Estimated by a model fitted to DFT

ML-estimated HSE06 predicts that the +2 state of S in interstitial configuration in GaN [P63mc] (wurtzite) has a migration barrier of 1.41 eV.

ML-r2SCAN predicts that Co migration by the interstitial mechanism in Al2O3 [C2/m] (θ-phase, charge +3) has a migration enthalpy of 0.9 eV.

ML-predicted r2SCAN predicts that vacancy-assisted Nb on C sites (with V_C) in charge state 0 in SiC [P63mc] (4H) has a rate-limiting migration barrier of 5.13 eV.

ML-estimated HSE06 predicts that W migration by the interstitial mechanism in ZrO2 [P42/nmc] (tetragonal, charge +6) has a migration barrier of 2.92 eV.